None of the values below was calculated or measured; each is a machine-learned estimate of what the named method would yield. Some random noise has been added.

Surrogate HSE puts the E$_{bind}$ for neutral pair from neutral constituents (energy released on pairing) for a complex of a nickel interstitial and a substitutional phosphorus impurity at the zirconium site (Ni$_{i}$–P$_{Zr}$) in monoclinic zirconium(IV) oxide (P2$_{1}$/c, No. 14) at 1.8 eV.
[surrogate HSE] The E$_b$ (positive if bound) for neutral pair from neutral constituents for oxygen-site bromine next to a molybdenum interstitial (Br$_{\mathrm{O}}$–Mo$_{\mathrm{i}}$) in rutile GeO$_2$ is about -0.4 eV.
With exchange and correlation described by surrogate r²SCAN, the bulk-to-interface segregation energy for F at an interstitial site at the interface between Ni3Sn4 (relaxed from COD 2106093) and Si(001) (remark: an idealized interface) is -2.1 eV.
If surrogate r²SCAN is used for the TiN(001)/baddeleyite-type HfO2(111) interface with 1.2e15 atoms/cm² of O (remark: not checked against measurements), the resulting work of separation (relaxed separated slabs minus the joined interface, per unit area, with the impurity on its preferred side) is 0.54 J m-2.
The entry for a vacant site bordered by two Te in substitutional positions in diamond-cubic Ge (Fd-3m) after capturing an extra Cr atom between lattice sites (remark: all defects neutral) records the surrogate HSE binding energy of the added interstitial as 2.20 eV.
Estimated Eb (neutral pair from neutral constituents, positive = bound) for the B_Si–Sc_Si pair in Si-I (surrogate HSE): about 0.7 eV.
The complex binding energy (neutral pair from neutral constituents, positive if bound) that surrogate HSE assigns to W on Ga's site next to interstitial Cl in zinc-blende GaSb (F-43m) is 1.7 eV.
Evaluating the work of separation (relaxed, with the impurity staying on whichever surface gives the lower energy) for the Ag(111)-on-Ta3N5(110) interface carrying a sheet density of 1.2e15 Al atoms per cm² (remark: not checked against measurements) with surrogate r²SCAN gives 1.0 J m-2.
Evaluating the binding energy Eb for neutral pair from neutral constituents (positive = bound) for Sb on Se's site next to Sn on Zn's site in zinc-blende ZnSe (F-43m) with surrogate HSE gives 3.18 eV.
We report the surrogate r²SCAN relaxed work of separation for the Co(0001)/α-cristobalite-type SiO2(101) interface with Si impurities at 2.4e14 cm⁻² (remark: not checked against measurements) as 0.0 J m-2.
Property: total cluster binding energy; system: the Te3ZnV cluster in diamond cubic Si (Fd-3m) (remark: all defects neutral); surrogate HSE value: 10.3 eV.
Applied to Hf on Mg's site next to interstitial Au in MgO (Fm-3m), surrogate HSE gives the binding energy of the complex (neutral pair from neutral constituents, energy released on pairing) as 4.9 eV.
For B at a site normally held by Si placed at the LaGe-on-Si(001) interface (remark: an idealized interface), we find the surrogate r²SCAN interfacial segregation energy to be -0.39 eV.
Surrogate r²SCAN | the P-on-Ge substitution at the interface between TaSi2 and Ge(110) (remark: an idealized interface) | segregation energy (dopant energy at the best interface site minus that inside the semiconductor) | -1.43 eV
This section concerns the Sc-Zr pair (Sc_i–Zr_W) in 2H-tungsten diselenide, whose binding energy (positive if they attract) (between neutral defects) in surrogate HSE is 1.4 eV.
For the relaxed adhesion energy (work per area to split the interface, minimized over which surface keeps the impurity) of bixbyite-type In2O3(110) covered first with 8.3 B atoms per square nanometre and then with Au(001) (remark: not checked against measurements), surrogate r²SCAN yields 0.7 J m-2.
